Estimates, from a fitted model

# ML-estimated C44 [GPa]; ML-estimated thermal conductivity [W m⁻¹ K⁻¹]; ML-estimated melting point T_m [K]
AlTe$_{3}$As$_{3}$: 19.8 1.0 773
Ta$_{2}$Cd$_{2}$S$_{7}$: 22.9 1.2 1317
Sc$_{4}$Ge$_{3}$: 46.8 2.7 1833
Ho$_{2}$Ge$_{0.8}$Si$_{1.2}$O$_{7}$: 64 2.8 1946
TcGa3Se8: 18.4 2.4 1068
Ti$_{3}$As$_{4.97}$Te$_{2.03}$: 70 2.9 1342
MgGeTe$_{3}$: 12.8 0.9 921
hexagonal CrCo$_{2}$ (space group P6/mmm): 151 31 1622
SiI3.2Br0.8: 5.4 0.63 381
Zr$_{0.25}$Sc$_{0.75}$C$_{0.94}$: 111 17 2702
Ba$_{0.17}$La$_{1.83}$CuO$_{4}$: 66 2.9 1984
Ti$_{0.26}$V$_{0.74}$: 38.6 16 1759
Cu$_{0.25}$Pt$_{0.75}$: 96 60 1625
MgMnNb2Pd3O11: 59 3.0 1528
CaSiH$_{6}$: 13.9 3.5 710
MnP$_{2}$: 113 14 1405
ScIn: 60 31 1607
LiCdCl3: 11.1 1.1 705
Sr$_{2}$SiBrF$_{7}$: 25.5 1.1 1018
Mn$_{3}$Ga$_{2}$Ge$_{3}$O$_{12}$: 77 3.9 1687
TiGe: 75 7.8 1821
Sm$_{0.8}$Tb$_{0.2}$: 22.0 7.4 1291
trigonal Ni$_{0.98}$Mn$_{0.02}$O$_{2}$H$_{2}$ (space group P-3m1): 32.8 7.5 981
Na$_{2}$LuS$_{2}$Br$_{7}$: 5.9 0.60 597
LiSmO$_{2}$: 59 2.8 1987
Ba$_{2}$Ir: 4.24 4.7 1082
Cu3Au2: 66 190 1203
CsRbHg$_{2}$Br$_{6}$: 8.0 0.29 634
YFe$_{2}$B$_{2}$C: 75 16 1931
K$_{4}$Fe$_{3}$BrCl$_{12}$: 8.5 1.1 678
TmAu$_{2}$B$_{2}$C: 41.6 14 1683
Zn$_{0.7252}$Pd$_{0.0148}$Fe$_{0.18}$Co$_{0.08}$Ga$_{2}$O$_{4}$: 89 5.9 1855